Ti5Pd3 (P4/mmm, No. 123)
functional: ML-r2SCAN
K0: 153 GPa

AlAs0.1875Sb0.8125/In0.625Al0.1875Ga0.1875As0.4375Sb0.5625 heterostructure (substrate: GaSb(001))
functional: ML-HSE06 with spin–orbit coupling
remark: this method failed a lab check
valence band discontinuity ΔEv (positive if higher in the first layer): -0.3 eV

TiPt2Ga2 (Pmmn, No. 59)
functional: ML-r2SCAN
G: 47 GPa

Au(111) bonded to SrO(110)
functional: ML-r²SCAN+rVV10
remark: this method failed a lab check
work of separation: 1.2 J m⁻²

VPd4Pt4 (112) (I4/mmm, No. 139)
functional: ML-r2SCAN
work function φ: 4.9 eV

Mg2Al4ZnIn2Te12 (P2/m)
functional: ML-r²SCAN+rVV10
remark: without LO-TO splitting
highest Γ-point phonon frequency: 370 cm⁻¹

Zn2FeCuF11 (P-1, No. 2)
functional: ML-PBEsol+U
remark: without LO-TO splitting
highest Γ-point phonon frequency: 612 cm⁻¹

La2Nd2Ti3O12 (F-43m)
functional: ML-r2SCAN
static relative permittivity: 129

ZrBi on amorphous ZrO2
functional: ML-r2SCAN
remark: a learned potential made the glass
unrelaxed W_sep: 1.6 J m⁻²

PtO2 (010) (P2_1/c, No. 14), from the bulk band edges
functional: ML-HSE06
ionisation energy: 8.3 eV

Bi(0001) bonded to OsB2(210)
functional: ML-r²SCAN+rVV10
remark: this method failed a lab check
work of separation: 1.2 J m⁻²

melt-quenched amorphous B34.3Al10.8Zr1.9O16.4N36.6
functional: ML-r²SCAN+rVV10
remark: a learned potential made the glass
formation energy relative to the pure elements: -1.5 eV atom⁻¹

SrTeO3 (110) (P2_12_12_1, No. 19)
functional: ML-r2SCAN
ionisation energy: 5.8 eV

Pd in Co at 500 K
functional: ML-r2SCAN
grain boundary segregation free energy: -0.3 eV

melt-quenched amorphous Si14.6Al11.8Y11.1B2O48.4N12.1
functional: ML-r²SCAN+rVV10
remark: a learned potential made the glass
density: 3.6 g/cm3

BaBeTe2 (102) (P2_1/c, No. 14)
functional: ML-r²SCAN+rVV10
ionisation energy: 4.6 eV